Estimated by a model fitted to DFT

Formula, Space group, System, Theory, Remark, Result
wurtzite GaN, -, complex of one La atom in place of a host Ga atom and the Mn_Ga substitutional defect at nearest-neighbour separation, surrogate HSE06, shallow levels aren't counted, +1/0 level relative to the VBM 0.89 eV
monoclinic ZrO2, -, nearest-neighbor pair of a Nb_Zr substitution and As in place of one Zr atom, estimated HSE06, shallow levels aren't counted, E(-3/-4) − E_VBM 4.87 eV
monoclinic HfO2, -, nearest-neighbor pair of Y replacing a Hf atom and substitutional Cu on the Hf sublattice, ML-predicted HSE06, shallow levels aren't counted, transition level for +1/0 relative to the VBM 0.42 eV
HfSiO4, I41/amd, O vacancy adjacent to In on the Si sublattice, ML-predicted HSE06, shallow levels aren't counted, ε(+2/+1) referenced to the valence band edge 0.31 eV
wurtzite AlN, P63mc, Sn on Al's site next to Ti on Al's site, surrogate HSE06, shallow levels aren't counted, "+2/+1 level, VBM-referenced 2.94 eV"
α-quartz SiO2, -, vacancy of O next to interstitial H, ML-HSE06, shallow levels aren't counted, "+1/0 level, VBM-referenced 5.48 eV"
4H-SiC, -, palladium on the silicon site next to a nickel atom at an interstitial site, surrogate HSE06, shallow levels aren't counted, ε(+1/0) − E_V 0.73 eV
α-Al2O3, -, substitutional C on the O site as a nearest neighbour of Nb substituting for Al, ML-HSE06, shallow levels aren't counted, E(+6/+5) − E_VBM 0.8 eV
"In0.5Ga0.5As, with In and Ga in alternate (001) planes (the real alloy is mostly random)", -, Si on the In sublattice as a nearest neighbour of P substituting for In, ML-predicted HSE06, shallow levels aren't counted, ε(+3/+2) − E_V 0.18 eV
α-CaF2, -, Ca vacancy beside Si substituting for Ca, estimated HSE06, shallow levels aren't counted, 0/-2 ionization level above the VBM 7.22 eV
β-Ga2O3, -, 1NN complex of substitutional Fe on the Ga site with Si substituting for Ga, ML-estimated HSE06, shallow levels aren't counted, thermodynamic +1/0 level above the valence band 3.34 eV
"Hf0.5Zr0.5O2 in hafnia's polar orthorhombic form, with Hf and Zr in alternate (001) planes", -, Mg at a Hf site next to P replacing a Zr atom, estimated HSE06, shallow levels aren't counted, (-3/-5) level measured from the valence band maximum 5.24 eV
cubic Y2O3, Ia-3, complex of the La-on-Y substitution and one N atom in an interstitial position at nearest-neighbour separation, surrogate HSE06, shallow levels aren't counted, E(+2/+1) − E_VBM 1.71 eV
C, Fd-3m, V_C-Cl_i complex, ML-estimated HSE06, shallow levels aren't counted, transition level above valence band (0/-1) 2.89 eV
silicon, -, complex of one H atom in an interstitial position and I at a site normally held by Si at nearest-neighbour separation, ML-HSE06, shallow levels aren't counted, +2/+1 thermodynamic level (from VBM) 0.51 eV
rutile TiO2, -, Fe at an interstitial site next to an interstitial Ni atom, ML-predicted HSE06, shallow levels aren't counted, thermodynamic charge transition level (+4/+3) from the valence band 1.75 eV